* monoclinic ordered Be2Ge0.5Si0.5Se2 (Cm, monoclinic): ML-r2SCAN meta-GGA ε_∞ 7.50
* orthorhombic InO3Sc (Pnma, orthorhombic): ML-HSE06 hybrid DFT ε_∞ 4.29
* AlZn2In2BTe2S6 (I-4m2): ML-HSE06 hybrid DFT ε_∞ 6.10
* monoclinic Cl11HfNb3 (P2/c, monoclinic): ML-r2SCAN meta-GGA ε_∞ 4.46
* Ca2NiMoO6 (Cmc21): ML-r²SCAN+U and PBEsol+U ε_∞ 4.90
* monoclinic V5Te2H14C2N5O8 (Cc, monoclinic): ML-r2SCAN meta-GGA ε_∞ 4.84
* hexagonal CsFeO2 (P6_3/mmc, hexagonal): ML-r²SCAN+U and HSE06 ε_∞ 3.71
* triclinic BaBi3Ga3O12Ti (P1, triclinic): ML-r²SCAN+U and HSE06 ε_∞ 4.51
* tetragonal Au2Cu2O3 (I4_1/amd, tetragonal): ML-r²SCANh ε_∞ 6.86
* monoclinic CCuNbO5 (C2, monoclinic): ML-HSE06 hybrid DFT ε_∞ 4.04
* RbInO2 (I-42d): ML-r2SCAN meta-GGA ion-clamped dielectric constant (r²SCAN) 3.33
* rhombohedral AlB2O6Y (R-3, rhombohedral): ML-r2SCAN meta-GGA ion-clamped dielectric constant (r²SCAN) 3.16
* Cs3InO3 (P213): ML-r²SCAN and r²SCAN+rVV10 ε_∞ 3.38
* orthorhombic AsMgPSr2 (Pnma, orthorhombic): ML-r²SCAN and r²SCAN+rVV10 ε_∞ 7.29
* orthorhombic InRhSe3 (Pnma, orthorhombic): ML-r2SCAN meta-GGA ion-clamped dielectric constant (r²SCAN) 10.6
* monoclinic CeO3Ta (P2_1/c, monoclinic): ML-r²SCAN+U and PBEsol+U ε_∞ 7.94
* trigonal MnNpO6Rb (P312, trigonal): ML-PBEsol+U ε_∞ 4.67
* orthorhombic Al5As3S2Se (Pmc2_1, orthorhombic): ML-HSE06 hybrid DFT ε_∞ 6.17
* monoclinic O5SiSrZr (C2/c, monoclinic): ML-HSE06 hybrid DFT ε_∞ 3.26
* rhombohedral O12P3Ti2V (R-3c, rhombohedral): ML-PBEsol+U ε_∞ 5.10
* tetragonal Bi2CaO14Pb2Ti3 (I-4c2, tetragonal): ML-r2SCAN meta-GGA ion-clamped dielectric constant (r²SCAN) 6.36
* monoclinic HfMgO5Si (C2/c, monoclinic): ML-HSE06, on the structure from r²SCAN+U ε_∞ 3.11
* triclinic Bi4IrO14OsS2 (P-1, triclinic): ML-r²SCAN+U+rVV10 and HSE06 ε_∞ 5.33
* monoclinic NbO5Sb (Cc, monoclinic): ML-r2SCAN meta-GGA ion-clamped dielectric constant (r²SCAN) 4.58
* monoclinic Be2GaO5Y (Pm, monoclinic): ML-r2SCAN meta-GGA ion-clamped dielectric constant (r²SCAN) 3.59
* orthorhombic Ba3F10Hf (Cmcm, orthorhombic): ML-r2SCAN meta-GGA ε_∞ 2.42
* Al3Ga9Sb4As8 (P21/c): ML-r²SCAN and r²SCAN+rVV10 ε_∞ 12.0
* monoclinic In2O13Sr2Ti4 (C2/m, monoclinic): ML-r²SCAN+U and HSE06 ε_∞ 4.21
* orthorhombic Rb2Sb2Si (Pba2, orthorhombic): ML-HSE06 hybrid DFT ε_∞ 6.18
* monoclinic AlCr2N10P (C2, monoclinic): ML-r2SCAN meta-GGA ion-clamped dielectric constant (r²SCAN) 8.1
* monoclinic CoHg2Rh3S8 (P2_1, monoclinic): ML-r²SCAN and r²SCAN+rVV10 ε_∞ 15.3
* monoclinic ordered Rb2.5Na1.5PuFeI4Br6 (C2, monoclinic): ML-HSE06 hybrid DFT ε_∞ 3.19